Estimates, from a fitted model

For each compound: ML-estimated band gap energy [electron volts]; ML-estimated average atomic volume [Å³]
BaHfB2Se6 (R-3) is 1.92 25
Sr0.9Ba0.1GeO3 (Pm-3m) is 2.85 11.2
Zn0.01Ga0.98As0.99S0.02 is 1.41 23
Cs3Ta2S8.8Te2.2 is 1.96 30
Bi1.06Al0.94Ga4O9 is 3.55 11.9
Pr0.037Al0.1In0.53Ga0.333As (F-43m) is 0.91 26
Na0.99ZnB5H2.01O10 is 3.84 10.1
LaCoTeO (P4/nmm) is 0.83 20
Sc2CF2 (P-3m1) is 1.67 12.7
La0.995Ce0.005PO4 is 7.97 12.7
SrSe0.85S0.15 is 3.74 30
Sm2ScNbO6 is 1.27 12.8
IPt is 1.10 27
RbSbSe6 is 1.60 30
CoLaSe3 is 0.39 22
Bi2Cr2N6O15 is 2.31 13.6